* Hg2NaBr (Cmcm): ML-hybrid DFT (HSE06) predicted band gap Eg 0.00 eV
* VMn2SbO6 (P2_1/c): ML-hybrid DFT (HSE06) predicted band gap Eg 2.95 eV
* In2Sr3F12 (P4/mbm): ML-hybrid DFT (HSE06) predicted band gap Eg 6.99 eV
* Ba3BN3 (P4/mmm): ML-GW (G0W0 from r2SCAN) predicted band gap Eg 1.36 eV
* Ni2Zr25Br48 (R3m): ML-hybrid DFT (HSE06) predicted band gap Eg 0.86 eV
* TlHgSbTe (R3m): ML-GW (G0W0 from HSE06) predicted band gap Eg 0.24 eV
* Ta3ZrScC5 (R3m): ML-hybrid DFT (HSE06) predicted band gap Eg 0.00 eV
* HfAg2F6 (P4_2/mnm): ML-hybrid DFT (HSE06) predicted band gap Eg 4.35 eV